At the ML-r2SCAN level, La$_{5}$Si$_{3}$ on top of In$_{2}$AsP(001) shows an interface energy of -1.6 J/m².

According to ML-HSE06 + spin-orbit coupling, the Cd$_{x}$Mg$_{1-x}$Te (x = 0.5625)–In$_{x}$Al$_{1-x}$Sb (x = 0.875) heterointerface on a (001) Zn$_{0.25}$Cd$_{0.75}$Se substrate (remark: this method failed a lab check) has an electron barrier from the first layer into the second of -0.4 eV.

At the ML-RPBE level, the MnPt$_{4}$Cu$_{11}$ (111) surface (space group I4/mmm) shows an adsorption energy of H by RPBE of -0.3 eV.

According to ML-r²SCAN+D3, glassy Ga$_{15}$Ge$_{13}$Se$_{61}$S$_{11}$ (at.%) (remark: a learned potential made the glass) has a formation energy of -0.3 eV/atom.

At the ML-r²SCAN+U level, AmNiO3 (space group P21/c) shows a mean linear thermal expansion at 300 K of 9 ppm/K.

According to ML-r²SCAN+rVV10, Fr$_{2}$Se$_{2}$ (space group Immm) (temperature: 300) has a mean lattice thermal conductivity with one isotope of each element at 300 K by the Boltzmann equation in r2SCAN of 0.6 W/(m K).

At the ML-r²SCAN+rVV10 level, W(110) on a Si-terminated A15-type Mo$_{3}$Si(110) substrate (remark: this method failed a lab check) shows a work of separation of 4.7 J/m².

At the ML-r2SCAN level, Ti$_{4}$Au$_{2}$C$_{3}$ (space group P2$_{1}$) shows a shear modulus of 86 GPa.

At the ML-r²SCAN+rVV10 with HSE06 band edges level, the IrO$_{2}$(101)/ZnO(11$\bar{2}$0) interface (remark: this method failed a lab check) shows an electron barrier of 0.5 eV.

According to ML-HSE06, Co2Sb2SeO10 (space group P-1) has a predicted band gap of 2.5 eV.

At the ML-r²SCAN+rVV10 level, glassy Ge$_{39}$Sb$_{13}$S$_{48}$ (at.%) (remark: a learned potential made the glass) shows a density of 3.9 g/cm³.

At the ML-r²SCAN+rVV10 level, Pb(111) on an orthorhombic perovskite-type LaGaO$_{3}$(010) substrate (remark: this method failed a lab check) shows a work of separation of 1.4 J/m².

At the ML-r2SCAN level, barium pyroselenite (space group P2$_{1}$/c) (remark: without LO-TO splitting) shows a highest zone-center phonon frequency of 862 cm⁻¹.

At the ML model of a dielectric-dependent hybrid + spin-orbit coupling level, AgTaO3/PbTiO3 on SrHf0.25Ti0.75O3(001) (remark: this method failed a lab check) shows an electron barrier from the first layer into the second of -0.3 eV.

At the ML-r²SCAN+rVV10 level, bilayer NbTe2 (remark: this method failed a lab check) shows a work of separation of 0.45 J/m².

At the ML-r2SCAN level, C$_{14}$H$_{10}$O$_{4}$N$_{2}$ (space group P$\bar{1}$) shows an electronic permittivity by r2SCAN of 3.1.

According to ML-r2SCAN, the interface between crystalline W$_{3}$HfC$_{4}$ and amorphous SiO$_{2}$ (remark: a learned potential made the glass; this method failed a lab check) has an effective work function of 4.1 eV.

According to ML-r2SCAN, the interface between Ta$_{3}$Ru and amorphous SiO$_{2}$ (remark: a learned potential made the glass; this method failed a lab check) has an effective work function of 4.0 eV.

According to ML-r2SCAN, Ra$_{2}$LuRuO$_{6}$ (space group Fm$\bar{3}$m) has a static dielectric constant of 25.

According to ML-r²SCAN+rVV10, glassy ZrO$_{2}$–HfO$_{2}$–CaO (47 mol% ZrO$_{2}$, 33 mol% HfO$_{2}$, 20 mol% CaO) (remark: a learned potential made the glass) has a density of 6.3 g/cm³.

At the ML-r2SCAN level, amorphous In82Sn8Ga6Zn4 oxide (remark: a learned potential made the glass) shows a static dielectric constant of 16.

According to ML-HSE06+D3, PbSiAl2 (space group I-42d) has a formation energy of 0.2 eV per atom.

At the ML-HSE06 + spin-orbit coupling level, the In$_{x}$Ga$_{1-x}$Sb (x = 0.3125)–In$_{0.5}$Al$_{0.5}$As$_{0.625}$Sb$_{0.375}$ heterointerface on a (001) In$_{0.3125}$Ga$_{0.6875}$Sb substrate (remark: this method failed a lab check) shows an electron barrier from the first layer into the second of 0.0 eV.

According to ML-r2SCAN, SrGe7P12 (space group R-3) has a mean lattice thermal conductivity with one isotope of each element at 300 K by the Boltzmann equation in r2SCAN of 1.1 W/(m K).

According to ML-r2SCAN, TlRu on amorphous Al2O3 with 2 O/nm² between them (remark: a learned potential made the glass; this method failed a lab check) has an effective work function of 4.4 eV.

At the ML-r2SCAN level, Mg and Cu on each other's sites in Cu$_{3}$Mg (space group Pm$\bar{3}$m) (charge: 0) shows an energy to exchange two nearby atoms of 0.4 eV.

At the ML-r2SCAN level, Sc$_{10}$Mn$_{9}$Ni$_{3}$Rh$_{12}$ (space group I$\bar{4}$) shows a resistivity at 300 K of 53 μΩ cm.

According to ML-r2SCAN, Ca2ZrPbCl2O4 (space group P1) has a mean electron effective mass of 1.2 electron masses.

According to ML-r2SCAN, Y7Al2Te2 (space group Imm2) has a shear modulus of 33 GPa.

According to an ML model of a learned potential, amorphous As34Ge29Te27S10 has a density of 4.8 g/cm³.

According to ML-r²SCAN+rVV10, Ba(110) on an orthorhombic perovskite-type SrSnO$_{3}$(001) substrate (remark: this method failed a lab check) has a work of separation of 2.4 J/m².

At the ML-r²SCAN+rVV10 level, CsPbCl$_{3}$(100) deposited on YPtSb(110) (remark: this method failed a lab check) shows a work of separation of 0.9 J/m².